Approximate values from a learned model for possibly hypothetical materials (not calculations).

1. ordered Mg0.25Cd0.75Te (space group Amm2, no. 38), C dopant on a Te site (C(Te)): an ML model of the study of a defect (r²SCAN+rVV10, against HSE06's band edges, with one trapped carrier's self-interaction removed) (remark: further charges may be stable) formation energy of the defect with the Fermi level at mid-gap, under growth conditions that favour it 4.1 eV
2. ScAgBi8Te8S6 (space group P-1, no. 2): ML-HSE06 hybrid DFT estimated electronic band gap 0.9 eV